Ga4Au2Ba3 (P-62m, No. 189) by ML-DFT (r2SCAN) => B/G 2.7
SnPdCu2Se4 (I-42m, No. 121) by ML-r2SCAN+rVV10 => imaginary part of the dielectric constant due to interband transitions at 3 eV 4.6